formula  symmetry  system  functional  remark  result
ZnAs3O6  Cmmm  -  ML-r2SCAN  -  high-frequency polarizability α_∞ 18 Å³ per formula unit
Ti2Pd2Pb2O5  P4/mmm, No. 123  -  ML-r2SCAN+rVV10  -  elastic modulus 113 GPa
CaMn2F6  P-31m  (11-20) surface  ML-r2SCAN+U  -  directionally averaged tensile surface stress 0.5 N/m
K2Nb6MnCl18  R-3, No. 148  -  ML-r2SCAN+U  -  vibrational free energy F_vib at T = 298 K -16 meV atom⁻¹
Nb5Mn3  Im-3m, No. 229  -  ML-r2SCAN  -  bulk modulus (K) 214 GPa
Ca5Mg2Ga  Pbam, No. 55  -  ML-r2SCAN  -  DOS(E_F) (with SOC) 0.7 per eV per atom
AgCa2EuF8  P21/m, No. 11  -  ML-r2SCAN shifted to the HSE06 gap  -  zero-frequency electronic birefringence Δn(0) 0.06
V2Cl3F  C2/m, No. 12  -  ML-r2SCAN+U  -  estimated band gap volume deformation potential 0.3 eV
Y2Ru  C2/m, No. 12  -  ML-r2SCAN+rVV10  -  Fermi velocity v_F (rms) 3.1 ×10⁵ m/s
C20H24VMg2O4  P-1, No. 2  -  ML-r2SCAN+rVV10  -  estimated rate of change of the minimum vertical gap with the natural logarithm of volume 0.1 eV
GdScHg10Se4S8  P1  -  ML-r2SCANh  -  magnetization 0.12 T
BaSr2V2O8  R-3, No. 148  at 300 K  ML-r2SCAN  -  median phonon lifetime (heat-carrying modes) 2.2 ps
NbMoIrPt  Pmmm, No. 47  -  ML-r2SCAN  -  elastic constant C13 197 GPa
(100) CaZn2O3 surface  Imm2, No. 44  -  ML-r2SCAN  -  E − E_VBM of occupied surface states 0.16 eV
SmMn9Zr2  P4/mmm, No. 123  -  ML-r2SCAN  4f moments left out  logarithmic volume derivative of the magnetic moment 0.8
InAu3O6  C2/m, No. 12  -  ML-r2SCAN + spin-orbit coupling  -  spin-splitting coefficient α_VB 0.000 eV Å